# ML estimates for materials that may not exist

Task: estimate the ML model of the study of adsorption in HSE06 (starting from r2SCAN+rVV10's structures) result for the (010) surface of Dy2MgS4 (space group C2/m).
Answer: adsorption energy of S by HSE06 -0.03 eV